LiYCuBr6 [P1]; ML-r²SCAN+rVV10; heat of formation -1.44 eV per atom
I4/mmm TiAl3 (112) contact on P2_1/c La2Si2O7 (001); ML-r²SCAN+rVV10 with HSE06 band edges (remark: this method failed a lab check); Schottky barrier height for electrons 2.62 eV
orthorhombic NbIn2Ge2Pt [Pmmm]; ML-HSE; estimated VBM–CBM gap 0.00 eV
Hf (0001)/LiNbO3 (11−20) stack; ML-r²SCAN+rVV10 (remark: this method failed a lab check); work of separation 3.04 J m-2